the orthorhombic Ta3Nb2Si4(121) surface [Pnma] was studied in ML-r2SCAN meta-GGA, where its work function equals 4.45 eV.